ML estimates (not calculations):

1. rhombohedral KTl2UCl6 in R3, no. 146: ML-r2SCAN+U shifted to the HSE06 gap direct-transition absorption coefficient α(589 nm) 0 per μm
2. monoclinic CrPTe2S2 in C2/m, no. 12: ML-r2SCAN+rVV10 shifted to the HSE06 gap direct-transition absorption coefficient α(589 nm) 14 per μm
3. orthorhombic NaAg2Bi3S6 in Pnn2, no. 34: ML-r2SCAN shifted to the HSE06 gap+SOC direct-transition absorption coefficient α(589 nm) 18 per μm
4. monoclinic RbPaCl6 in C2/m, no. 12: ML-r2SCAN+rVV10 shifted to the HSE06 gap direct-transition absorption coefficient α(589 nm) 0 per μm
5. orthorhombic C15H6CuN7O in Pmn21, no. 31: ML-r2SCAN+rVV10 shifted to the HSE06 gap direct-transition absorption coefficient α(589 nm) 2 per μm
6. tetragonal CsInB2H16N6 in P4/n, no. 85: ML-r2SCAN+rVV10 shifted to the HSE06 gap direct-transition absorption coefficient α(589 nm) 0 per μm
7. monoclinic Hg2(CN2)Cl2 in P21/c, no. 14: ML-r2SCAN shifted to the HSE06 gap direct-transition absorption coefficient α(589 nm) 0 per μm
8. triclinic C18H20Cl6P2Si2 in P-1, no. 2: ML-r2SCAN+rVV10 shifted to the HSE06 gap direct-transition absorption coefficient α(589 nm) 0 per μm
9. orthorhombic Sr2ZnHfS5 in Pna21, no. 33: ML-r2SCAN+rVV10 shifted to the HSE06 gap direct-transition absorption coefficient α(589 nm) 0 per μm
10. B2CS in I-42d: ML-r2SCAN shifted to the HSE06 gap direct-transition absorption coefficient α(589 nm) 0 per μm
11. trigonal Sc3TiRh3W3O20 in P-31c, no. 163: ML-r2SCAN shifted to the HSE06 gap direct-transition absorption coefficient α(589 nm) 0 per μm
12. monoclinic Ca5Mg2C6S2O23 in Pc, no. 7: ML-r2SCAN shifted to the HSE06 gap direct-transition absorption coefficient α(589 nm) 0 per μm
13. rhombohedral NaTa(GaO3)2 in R-3, no. 148: ML-r2SCAN shifted to the HSE06 gap direct-transition absorption coefficient α(589 nm) 0 per μm
14. Al5Ag3P2S6 in R32: ML-r2SCAN shifted to the HSE06 gap direct-transition absorption coefficient α(589 nm) 0 per μm
15. MgFe2Te4 in I-42m: ML-r2SCAN+rVV10 shifted to the HSE06 gap direct-transition absorption coefficient α(589 nm) 25 per μm
16. orthorhombic Cs3PdHSe2O6Cl2 in Cmc21, no. 36: ML-r2SCAN shifted to the HSE06 gap direct-transition absorption coefficient α(589 nm) 0 per μm
17. orthorhombic Ag2GeTe2S in Cmc21, no. 36: ML-r2SCAN+rVV10 shifted to the HSE06 gap direct-transition absorption coefficient α(589 nm) 21 per μm
18. tetragonal Cs2SeI2Cl4 in I4/m, no. 87: ML-r2SCAN+rVV10 shifted to the HSE06 gap direct-transition absorption coefficient α(589 nm) 0 per μm
19. monoclinic ordered Rb0.5Li0.5HgBr3 in C2/m, no. 12: ML-r2SCAN+rVV10 shifted to the HSE06 gap direct-transition absorption coefficient α(589 nm) 0 per μm
20. C6H8ClNO2 in P-1: ML-r2SCAN+rVV10 shifted to the HSE06 gap direct-transition absorption coefficient α(589 nm) 0 per μm
21. monoclinic RhSbP in P21/c, no. 14: ML-r2SCAN shifted to the HSE06 gap direct-transition absorption coefficient α(589 nm) 34 per μm
22. orthorhombic SrMgF4 in Cmc21, no. 36: ML-r2SCAN+rVV10 shifted to the HSE06 gap direct-transition absorption coefficient α(589 nm) 0 per μm
23. Ac2MgO4 in Iba2: ML-r2SCAN shifted to the HSE06 gap direct-transition absorption coefficient α(589 nm) 0 per μm
24. tetragonal Sr3SiSe5 in I4/mcm, no. 140: ML-r2SCAN shifted to the HSE06 gap direct-transition absorption coefficient α(589 nm) 0 per μm
25. tetragonal ordered Na0.5Li0.5TbP2O7 in I4/m, no. 87: ML-r2SCAN shifted to the HSE06 gap direct-transition absorption coefficient α(589 nm) 0 per μm
26. tetragonal Sr2CoAsO6 in I4/mmm, no. 139: ML-r2SCAN+U shifted to the HSE06 gap direct-transition absorption coefficient α(589 nm) 0 per μm
27. W5SbO18(NO2) in Cm: ML-r2SCAN+U shifted to the HSE06 gap direct-transition absorption coefficient α(589 nm) 0 per μm
28. monoclinic Ag3PdLu3O8 in C2/m, no. 12: ML-r2SCAN shifted to the HSE06 gap direct-transition absorption coefficient α(589 nm) 0 per μm
29. orthorhombic Zn3SnS4 in Pmm2, no. 25: ML-r2SCAN+rVV10 shifted to the HSE06 gap direct-transition absorption coefficient α(589 nm) 1 per μm
30. orthorhombic Rb2NaPbCl5 in Cmc21, no. 36: ML-r2SCAN+rVV10 shifted to the HSE06 gap direct-transition absorption coefficient α(589 nm) 0 per μm
31. triclinic CaLaTePbO10 in P-1, no. 2: ML-r2SCAN+rVV10 shifted to the HSE06 gap direct-transition absorption coefficient α(589 nm) 0 per μm
32. orthorhombic CaMoN2 in Pna21, no. 33: ML-r2SCAN shifted to the HSE06 gap direct-transition absorption coefficient α(589 nm) 30 per μm